# Surrogate-model predictions for materials that may not exist (not first-principles results)

With ML-r²SCAN, we obtain for Ru2RhAl3 (space group Cmmm) a plasma energy ħω_p of 6.2 eV. Calculations on amorphous GaNbO4 on monolayer WS2 with ML-r2SCAN with hybrid band edges (remark: a learned potential made the glass; this method failed a lab check) yield a ΔE_c (GaNbO₄ relative to WS₂) of 0.5 eV. Calculations on Cd vacancy in MgCdGa4S8 (space group P-4) with ML-r2SCAN+rVV10 with HSE06 band edges (remark: further charges may be stable) yield an E(0/-) - E_VBM of 1.1 eV. Calculations on monolayer SnO on Ni(111) with ML-r2SCAN+rVV10 yield a work per unit area to rigidly separate the interface of 1.8 J m-2.